Calculated results with some random noise added

[approximate HSE06] polar orthorhombic HfO2, Sr substituting for Hf immediately neighbouring Al on the Hf sublattice (remark: the host may rearrange around Al_Hf–Sr_Hf(+3); the host may rearrange around Al_Hf–Sr_Hf(0)): transition level above valence band (+3/0) = 0.7 eV